Surrogate-model predictions

According to ML-predicted r2SCAN+rVV10, GeO$_2$ (100) (P4$_2$/mnm) covered by NiO (100) (Fm$\bar{3}$m) has a work of separation of 1.05 J/m².
According to ML-predicted r2SCAN+rVV10, Bi$_4$Si$_3$O$_{12}$ (100) (I$\bar{4}$3d) covered by HfGe$_2$ (010) (Cmcm) (remark: this method failed a lab check: work of separation) has a work of separation of 1.96 J/m².